NaMgTiTaO6 (P21)
functional: ML-DFT (PBEsol)
incompressibility: 153 GPa

Na2MgAlSb2 (P-4m2), (0 0 1) surface
functional: ML-RPBE
hydrogen adsorption energy calculated with the RPBE functional: 0.6 eV